ML-DFT-r2SCAN gives rhombohedral vanadium iron germanide (VFe<sub>6</sub>Ge) in R-3m a mean linear thermal expansion at 300 K of 12.2 ppm/K.